Q: What does ML-r²SCAN+rVV10 give for Sr2SiTe2S2 in P21/m (at 300 K)?
A: The median phonon mean free path for heat conduction is 13 nm.

Task: estimate the ML-r²SCAN result for RuFe₃Mg₂ in P2/m.
Answer: energy by which FM order is favored over the best competing order -1 meV per magnetic atom

Task: estimate the ML-r²SCAN result for In₂AlLa₃ in P6₃/mmc.
Answer: interband contribution to ε_2 at 0.75 eV 42

Q: What does ML-r²SCAN+rVV10 give for Si₆H₁₁N₃O₃ in P2₁?
A: The dE_g/dP is -16 meV/GPa.

Task: estimate the ML-r²SCAN result for SrLa5AlNi3Ag2 in I4/mmm.
Answer: CIELAB lightness L* 79

Q: What does ML-r²SCAN with spin–orbit coupling give for KSe in I4/mcm?
A: The r2SCAN+SOC band gap is 1.2 eV.

Task: estimate the ML-r²SCAN result for AlMg₅Sc₂ in Amm2.
Answer: interband contribution to ε_2 at 1.5 eV 25

Task: estimate the ML-r²SCAN result for Pd₃Ca₂Si in Cmmm.
Answer: optical reflectivity R at 550 nm 55 %